Approximate values from a learned model for possibly hypothetical materials (not calculations):

Compound  Space group  Case  Functional  Remark  Result
amorphous zirconium lead lutetium oxide (Zr0.45Pb0.3Lu0.25O1.575)  -  -  ML-r2SCAN  a learned potential made the glass  dielectric constant κ (static) 21.1
Ca8Al3Ag4Ge8  P3m1  -  ML-PBEsol  -  room-temperature resistivity 55 μΩ cm
amorphous As27Ge25Te39Se9  -  -  ML-r2SCAN  a learned potential made the glass  dielectric constant κ (static) 19.8
HfPd2In2  P21/m  (013) surface  ML-r2SCAN  -  work function Φ 4.33 eV
Ba2RePt  Fm-3m  (331) surface  ML-r2SCAN  -  work function Φ 2.18 eV
tetragonal Li1 Na1 Te2 Zn1  No. 119  -  ML-r²SCAN+rVV10  -  shear modulus μ 12.9 GPa
rhombohedral Cu1 Rh2  No. 160  -  ML-r2SCAN  -  shear modulus μ 106 GPa
cubic Cu3 Sc1  No. 221  (110) surface plane  ML-r2SCAN  -  work function Φ 3.83 eV
VCrGa2  Fm-3m  -  ML-r²SCAN, quasi-harmonic to first order  -  r²SCAN orientation-averaged coefficient of linear thermal expansion at 300 K 15.1 ×10⁻⁶ K⁻¹
TiHf3O6  P6322  -  ML-HSE06  -  predicted E_g 0.57 eV
trigonal In1 Ir2 Te3  No. 164  (10-11) surface plane  ML-r2SCAN  -  γ_surf 0.54 J/m2
cubic F6 Os1 Pd1  No. 225  -  ML-r2SCAN  -  predicted E_g 0.54 eV
amorphous Te-Hf-Ge-O (cation ratio Te:Hf:Ge = 47:47:6)  -  -  ML-r2SCAN  a learned potential made the glass  dielectric constant κ (static) 16.3
CrSi on Si(111)  -  -  ML-r²SCAN with HSE06 band edges  this method failed a lab check  φ_Bn 0.49 eV
ZnSb2O6(100) [P42/mnm]/Sb2Te3(0001) [R-3m] heterojunction  -  -  ML-r²SCAN+rVV10 with HSE06 band edges  -  valence band offset ΔE_v (positive if lower in the substrate) -3.29 eV
tetragonal Ge1 Na1 Te2  No. 129  neutral vacant germanium site (VGe), Ge-rich conditions  ML-r²SCAN+rVV10  -  defect formation enthalpy ΔH_f 0.74 eV
amorphous Se-Si-Sb-Hf (24 at.% Si, 23 at.% Sb and 20 at.% Hf, balance Se)  -  -  ML-r2SCAN  a learned potential made the glass  dielectric constant κ (static) 18.6
Sr2ZnCdP2F2  P63mc  -  ML-r2SCAN  -  E_form -2.05 eV per atom
orthorhombic La2 Te3  No. 70  (011) surface plane  an ML model of the study of adsorption in HSE06 (starting from r²SCAN+rVV10's structures)  -  E_ads(S) from HSE06 -0.33 eV
monoclinic Br2 Hf1 Mg1 Te2  No. 6  (100) surface plane  an ML model of the study of adsorption in HSE06 (starting from r²SCAN's structures)  -  E_ads(S) from HSE06 0.44 eV
triclinic H1 I1 K2 S1  No. 1  -  ML-r²SCAN+rVV10  -  valence-band hole effective mass 4.5 m_e
orthorhombic Ga1 Sb2 Sc1  No. 31  (001) surface plane  ML-RPBE  -  energy of carbon adsorption with the revised Perdew–Burke–Ernzerhof (RPBE) functional 3.58 eV
CsKSbF6  P3  -  ML-r2SCAN  -  predicted E_g 2.59 eV
trigonal As3 Sc1 Te6  No. 143  -  ML-r²SCAN+rVV10  -  predicted E_g 0.79 eV